Values estimated by a neural network.

compound & space group & system & theory & result \\
\hline
Sr2ZnHfSe5 & Cmc21 & temperature: 300 & ML-r2SCAN & mean lattice thermal conductivity with one isotope of each element at 300 K by the Boltzmann equation in r2SCAN 1.3 W/(m K) \\
SrMnS$_{2}$O$_{8}$ & R$\bar{3}$, no. 148 & at 300 K & ML-r2SCAN+U & isotopically pure lattice thermal conductivity 1.6 W/(m K) \\